Neural-network predictions (not first-principles results)

V_Sb^0 in Y24In6Sb5Pt9 (C2/c) (Sb-rich limit) was studied in ML-DFT-r2SCAN, where its E_form equals 4.01 eV.
Within ML-r2SCAN+rVV10, V_In^0 in Bi3In10Y2Se5 (Imm2) (In-rich limit) is found to have an E_form of -0.02 eV.